Estimates, from a fitted model

# ML-estimated hardness [GPa]; ML-estimated formation enthalpy [eV/atom]; ML-estimated bulk modulus [gigapascals]; ML-estimated atomic volume [Å³]; ML-estimated Debye θ [kelvin]
Cu15Si26: 8.8 -0.01 110 15.61 453
Al5CrMg2B2: 6.0 -0.17 100 14.48 541
FeTbB4: 19.6 -0.62 200 9.71 729
MgWIr2: 6.7 -0.33 240 14.93 332
Ga5Sc3O12: 14.7 -2.90 190 10.70 632
In21P25: 4.93 -0.34 67 25.1 295
SnPtTe: 5.9 -0.59 130 22.8 260
MnSi3: 10.9 -0.22 140 12.89 729
CoEuO3: 10.4 -2.42 180 10.76 441
Nb0.9Rh0.1: 4.06 -0.12 190 17.50 296
Zn16O7: 3.06 -0.87 80 13.90 292
Fe2.01Mn0.03Mo2.831Te0.149O8: 6.0 -1.85 140 11.35 423
VTiTaZrHfN5: 18.0 -1.60 270 10.69 557
Zr3As2 (R-3m, rhombohedral): 7.3 -1.17 120 19.78 311
MnAsSe: 2.77 -0.50 40 20.6 243
Y3CrN4: 13.6 -1.60 150 13.45 539
Ti0.9Ta0.1: 2.97 -0.01 110 17.62 299
In0.92Ge0.08: 0.63 -0.04 42 25.8 120
Al2.9285Ni2.0495Fe0.0187Ru0.0033: 14.2 -0.59 140 13.55 583
As3In2Na3: 2.03 -0.46 34 25.0 222
Nb2WO7: 9.7 -2.59 170 12.30 457
GeLi5: 1.89 -0.29 26 16.19 409
Pr0.9Nd0.1Ga3Cu: 3.91 -0.56 80 18.63 332
Cs4Nd2GeO7: 3.52 -2.51 55 21.1 228
Ti0.52V0.48C: 33.0 -0.77 260 9.74 910
Zr0.2Ni2Sn2.8: 5.1 -0.30 120 17.89 293
BRhO3: 17.0 -1.79 210 8.97 643
MgSi0.92Ge0.08N2Yb0.02O0.03: 16.4 -1.38 180 10.87 843
KH2C2Cl7: 0.61 -0.64 7.7 22.0 170
ZrRh2: 7.0 -0.68 210 16.00 330
NbHfGd: 2.01 -0.08 75 23.9 200
Na10SnI4O5: 1.33 -1.61 28 22.5 235